# Machine-learning estimates for materials that may not exist (not first-principles results)

ML-r2SCAN run on Cs2Ba3SrAg20Pt [P3m1, trigonal] (remark: without LO-TO splitting) finished: maximum zone-center phonon frequency (no LO-TO splitting) = 180 cm-1